Task: estimate the ML-r2SCAN+rVV10 result for SiS2(100) (Ibam) covered by MoO2(10-1) (P21/c) (remark: this method failed a lab check).
Answer: work per unit area to separate the interface into two free surfaces 0.22 J/m2

Q: What does ML-r²SCAN give for As1 O6 Y3 (Cmc21)?
A: The ε(0) is 13.9.

Task: estimate the ML-HSE06 + SOC result for the junction between GaAs0.25Sb0.75 and Hg0.125Cd0.875S, strained to InAs0.1875P0.8125 (001) (remark: this method failed a lab check).
Answer: valence-band edge of GaAs0.25Sb0.75 above that of Hg0.125Cd0.875S 1.77 eV

Task: estimate the ML-r²SCAN result for HfZr2Pd (Cmcm).
Answer: rigidity modulus 35.6 GPa